Machine-learning estimates for known or invented materials.

crystal  symmetry  method  remark  result
Si0.75Ge0.25/Si0.25Ge0.75 on Si0.5Ge0.5(001)  -  ML-HSE06 + spin-orbit coupling  this method failed a lab check  valence band offset E$_v$(Si$_{0.75}$Ge$_{0.25}$) − E$_v$(Si$_{0.25}$Ge$_{0.75}$) -0.41 eV
Cmcm BaPd(010) on F-43m GaAs(110)  -  ML-r2SCAN+rVV10 with HSE06 band edges  this method failed a lab check  Schottky barrier Φ$_n$ 0.63 eV
NiSi$_2$(111) contact to single-layer PdSe$_2$  -  ML-r2SCAN+rVV10  -  unrelaxed work of separation W$_{sep}$ 1.84 J/m2
Tl(10$\bar{1}$0) contact to single-layer InSe  -  ML-r2SCAN+rVV10  -  unrelaxed work of separation W$_{sep}$ 0.36 J/m2
AsBrCd$_{2}$  I$\bar{4}$2d  ML-r²SCAN  -  effective mass of holes 1.03 mₑ
Si$_{0.40625}$Ge$_{0.59375}$/Ge$_{0.9375}$Sn$_{0.0625}$ heterojunction, strained to Si$_{0.84375}$Ge$_{0.15625}$ (001)  -  ML-HSE06 + spin-orbit coupling  this method failed a lab check  conduction band offset E$_c$(Ge$_{0.9375}$Sn$_{0.0625}$) − E$_c$(Si$_{0.40625}$Ge$_{0.59375}$) 0.11 eV
Ba$_3$Bi$_2$  #167  ML-r2SCAN+rVV10  -  effective mass of holes 1.27 mₑ
Ca$_{12}$Ag$_3$Sn$_{14}$Pd  #12  ML-r²SCAN  -  ħω_p 2.37 eV
Ba4LaTaO8  Cmmm  ML-HSE06  -  estimated VBM–CBM gap 4.35 eV
C$_{13}$H$_4$O$_2$S$_5$  #2  ML-r2SCAN+rVV10  -  m$_e$* 4.4 mₑ
post-spinel NaCrTiO$_4$  -  ML-r2SCAN0  without LO-TO splitting  top zone-centre optical mode 804 cm^-1
ZrC(001) (rock salt structure)–Ta(110) interface  -  ML-r2SCAN+rVV10  this method failed a lab check  separation work 3.46 J/m2